In place of calculations or measurements, all entries below give a machine-learned model's estimate of what the named method would yield. Some random noise has been added.

Based on ML-estimated HSE06, the binding energy (drop in energy from two distant neutral defects to one neutral pair) for rutile SnO2 with H occupying one O site sitting right next to substitutional As on the Sn site is estimated at 1.0 eV.
As for the interface between Ag(111) and α-cristobalite-type SiO2(111) containing 1.1e15 B atoms per square centimetre (remark: this method failed a lab check: a work of adhesion's change between two substrates), the impurity-modified work of separation with ML-estimated r2SCAN+rVV10 comes out at about 0.5 J/m2.
As for germanium containing substitutional Mo on the Ge site and In substituting for Ge as nearest neighbours, the neutral complex binding energy with ML-estimated HSE06 comes out at 0.4 eV.
The capture energy (drop in energy on adding one neutral interstitial to the neutral cluster) that ML-estimated HSE06 assigns to a single Zr interstitial held at a vacancy with one In on neighbouring lattice sites in silicon is 2.79 eV.
Using ML-estimated HSE06, we find that the binding energy for the 1NN complex of Si occupying one P site with a single Be atom replacing In in InP (remark: all defects neutral) is 0.25 eV.
With the ML-estimated HSE06 functional, the binding energy (drop in energy from two distant neutral defects to one neutral pair) for a complex of Be substituting for Zr and the Na_i defect at nearest-neighbour separation in Hf0.5Zr0.5O2 in hafnia's polar orthorhombic form, with Hf and Zr in alternate (001) planes works out to 6.7 eV.
